These calculated values have been blurred a little, so none is exact.

If you need the lowest total energy found for defects 3.64 Å apart minus that of the nearest pair in the -3 charge state for Li on Ga's site next to N on O's site in beta-Ga2O3 (C2/m), approximate r2SCAN meta-GGA gives -0.65 eV.
Note that the approximate r2SCAN meta-GGA max. E$_{TS}$ over solute jumps for V$_\text{O}$-mediated Cl$_\text{O}$ diffusion in anatase TiO$_{2}$ (+3 charge state) (remark: The r2SCAN search in 96 sites also met a path whose top is at only about 1.5 eV) is 1.2 eV.
In this work, the segregation energy from bulk Al$_{0.25}$Ga$_{0.75}$As for an interstitial copper atom at the interface of Al$_{0.25}$Ga$_{0.75}$As grown on (001)-oriented GaAs (at a coverage of 1.56 × 10¹⁴ atoms cm⁻²) at the approximate HSE06 hybrid DFT level is about -0.1 eV.
In approximate r2SCAN with HSE06 band edges, the n-SBH associated with a MgAu contact to GaN(000-1) (remark: this method failed its lab check) is about 1.39 eV.
With the approximate PBE0 functional, the binding energy of the complex (energy released on pairing) for (Ba$_\text{Hf}$-H$_\text{i}$)$^{-}$ formed from Ba$_\text{Hf}^{2-}$ + H$_\text{i}^{+}$ for the Ba$_\text{Hf}$–H$_\text{i}$ complex in monoclinic HfO$_{2}$ (P2$_{1}$/c) works out to 0.98 eV.
If approximate r2SCAN meta-GGA is used for the Al$_\text{Sc}$–V$_\text{Sc}$ complex in C-type Sc$_{2}$O$_{3}$ (remark: the host may rearrange around Al_Sc–v_Sc(+1)), the resulting (+/0) donor level above the valence band is about 0.17 eV.
If you need the binding energy of the complex (energy released on pairing) for neutral pair from neutral constituents for the Ag$_\text{Zn}$–Li$_\text{Zn}$ complex in ZnO (remark: a level of Li_Zn(0) may be missing; Li_Zn probably holds its hole too weakly here), approximate HSE06 hybrid DFT gives about 0.5 eV.
